1. Ir6InSb (I4/mmm): ML-r²SCAN C$_{33}$ 346 GPa
2. BaPt$_{2}$Bi (#122): ML-r2SCAN+rVV10 C$_{33}$ 94 GPa
3. Sc$_{3}$Zr$_{2}$Zn$_{3}$ (#71): ML-r²SCAN C$_{33}$ 132 GPa
4. RhMn$_{2}$O$_{3}$ (#63): ML-r²SCAN C$_{33}$ 307 GPa
5. ZrAg5Al4 (P4/mmm): ML-r²SCAN C$_{33}$ 137 GPa
6. La3Mg2Zn (P4/mmm): ML-r²SCAN C$_{33}$ 48 GPa
7. Sr$_{3}$P$_{6}$O$_{6}$N$_{8}$ (#147): ML-r²SCAN C$_{33}$ 149 GPa
8. Co$_{5}$Si (#189): ML-r²SCAN C$_{33}$ 368 GPa